Estimates, from a fitted model

Columns: ML-estimated fundamental band gap [eV]; ML-estimated Debye temperature [K]; ML-estimated melting point [K]; ML-estimated room-temperature thermal conductivity [W/(m K)]; ML-estimated bulk modulus B [GPa]
Tl2Sn(RbSe3)2: 1.55 134 797 0.406 17.3
Gd0.5Ce0.5P5: 0.54 347 1247 2.65 57
Zn3BaS4: 3.43 303 1580 1.62 57
TaAlS2O8: 4.50 373 1027 2.73 40.9
ZnAs4: 0.88 274 899 2.70 54
AuLuEuS3: 1.84 207 1588 1.25 60
Zn0.92Cd0.08S: 3.44 329 1753 7.5 75
NiCuS4N4: 1.88 266 624 3.69 25.9